Within ML-r²SCAN+rVV10, Si<sub>0.41</sub>Te<sub>0.32</sub>B<sub>0.27</sub>O<sub>0.913</sub>N<sub>0.635</sub> glass (remark: a learned potential made the glass) is found to have a formation energy per atom of -1.60 eV/atom. Within ML-r²SCAN+rVV10, 73SiO<sub>2</sub>·27TiO<sub>2</sub> glass (remark: a learned potential made the glass) is found to have a formation energy per atom of -3.04 eV/atom. 85HfO<sub>2</sub>·12SiO<sub>2</sub>·3TiO<sub>2</sub> glass was studied in ML-r²SCAN+rVV10 (remark: a learned potential made the glass), where its formation energy per atom equals -3.62 eV/atom. Within ML-r²SCAN+rVV10, 32.8Nb<sub>2</sub>O<sub>5</sub>·46.7WO<sub>3</sub>·13.1La<sub>2</sub>O<sub>3</sub>·7.3TiO<sub>2</sub> glass (remark: a learned potential made the glass) is found to have a formation energy per atom of -2.78 eV/atom. amorphous Zr61Zn39 oxide was studied in ML-r²SCAN+rVV10 (remark: a learned potential made the glass), where its formation energy per atom equals -3.04 eV/atom. Within ML-r²SCAN+rVV10, amorphous Si67Hf28Ag5 oxide (remark: a learned potential made the glass) is found to have a formation energy per atom of -3.09 eV/atom. amorphous Al51Ni37Hf12 oxynitride with 50% N was studied in ML-r²SCAN+rVV10 (remark: a learned potential made the glass), where its formation energy per atom equals -1.89 eV/atom. Within ML-r²SCAN+rVV10, amorphous Si69Na25Ba6 oxide (remark: a learned potential made the glass) is found to have a formation energy per atom of -2.88 eV/atom. 65.8SiO<sub>2</sub>·26.2B<sub>2</sub>O<sub>3</sub>·8.1Al<sub>2</sub>O<sub>3</sub> glass was studied in ML-r²SCAN+rVV10 (remark: a learned potential made the glass), where its formation energy per atom equals -2.82 eV/atom. 94.2SiO<sub>2</sub>·5.8Ga<sub>2</sub>O<sub>3</sub> glass was studied in ML-r²SCAN+rVV10 (remark: a learned potential made the glass), where its formation energy per atom equals -2.86 eV/atom. 72Nb<sub>2</sub>O<sub>5</sub>·21Y<sub>2</sub>O<sub>3</sub>·7La<sub>2</sub>O<sub>3</sub> glass was studied in ML-r²SCAN+rVV10 (remark: a learned potential made the glass), where its formation energy per atom equals -3.13 eV/atom. amorphous Zn71Ga18Ge11 oxide was studied in ML-r²SCAN+rVV10 (remark: a learned potential made the glass), where its formation energy per atom equals -1.68 eV/atom.